Estimates, from a fitted model

Columns: ML-estimated thermal conductivity [W/(m K)]; ML-estimated volume modulus [GPa]
KLuSe₂ 2.95 42.0
Li₃InF₆ 2.77 52
PrFe₄Bi₁₂ 2.11 65
ScTaO₄ 5.1 195
ordered Li₁.₅Rb₀.₅Se 2.34 27.1
EuCuSeN 3.65 93
BeSnAs₂ 11.1 70
Sr₄GdPr₃O₁₀ 1.07 106
CeTe₂SbO 0.73 49.4
AlNi₂.₈₅Ge₀.₁₅ (Pm3̄m) 19.7 175
CsCd3.84Zn0.16As3 0.93 32.4
BeGeP₂ 56 93
BaTiP2 (I4/mcm) 2.69 60
RbLu₇O₁₁ 3.46 138
As₄Se₅ 1.25 14.8
LiTaPbO₅ 2.63 109